Estimated by a model fitted to DFT

Calculations on Be on C's site next to P on C's site in 4H-SiC with ML-predicted HSE06 yield a pair binding energy for a Fermi level at the valence band's top of 0.12 eV.
With ML-estimated HSE06, we obtain for the Hf vacancy and O at an interstitial site on neighbouring sites in monoclinic HfO2 (space group P21/c) a binding energy (positive if they attract) (between neutral defects) of 1.94 eV.
With estimated r2SCAN, we obtain for As migration by the vacancy mechanism in Al2O3 (space group C2/m) (θ-phase, on O's site, paired with a vacancy of O, charge -1) a rate-limiting migration barrier of 4.14 eV.
Calculations on interstitial F next to interstitial Ga in wurtzite GaN with estimated HSE06 yield a fixed-charge binding energy for F_i(-1) + Ga_i(+3) → F_i–Ga_i(+2) of 2.25 eV.
Calculations on the Mn_i-O_i pair in monoclinic ZrO2 (space group P21/c) with ML-estimated HSE06 (remark: shallow levels aren't counted) yield a +4/+3 level, VBM-referenced of 1.2 eV.
Calculations on the Ta_In-V_O pair in bixbyite In2O3 with ML-estimated HSE06 (remark: shallow levels aren't counted) yield a location of ε(+4/+2) above the valence band edge of 2.09 eV.
With ML-r2SCAN, we obtain for vacancy-assisted Ti on C sites (with V_C) in charge state +1 in diamond a migration enthalpy of 8.61 eV.
With ML-HSE06, we obtain for the nearest-neighbour pair of one Co atom in an interstitial position and the V_Ga defect in β-Ga2O3 a binding energy of the complex formed via v_Ga(-3) + Co_i(+1) → v_Ga–Co_i(-2) of 2.62 eV.